Estimates, from a fitted model

For each compound: ML-estimated electron affinity [electronvolts]; ML-estimated band gap [eV]; ML-estimated Debye temperature [K]; ML-estimated Young modulus [GPa]; ML-estimated bulk modulus K [GPa]
K<sub>2</sub>ZnSn<sub>3</sub>Se<sub>8</sub> is 3.77, 2.0, 163, 27.4, 20
AgSb<sub>0.14</sub>As<sub>0.86</sub>S<sub>2</sub> is 3.70, 2.0, 185, 30.6, 28
Sm<sub>6</sub>S<sub>7</sub>O<sub>4</sub> is 2.95, 2.3, 300, 102, 90
EuTe<sub>0.95</sub>S<sub>0.05</sub> (#225) is 3.07, 2.1, 189, 58, 40
RuSe<sub>0.05</sub>S<sub>1.91</sub> is 4.49, 1.4, 539, 310, 190
AsGa<sub>0.76</sub>In<sub>0.24</sub> is 4.32, 1.1, 309, 99, 69
Ga<sub>0.2</sub>Si<sub>0.8</sub> is 4.07, 0.70, 480, 125, 80
TlP is 4.00, 0.41, 201, 62, 55